VFe3Co4 (Pmmm) was studied in ML-r²SCAN, where its plasma frequency equals 4.09 eV.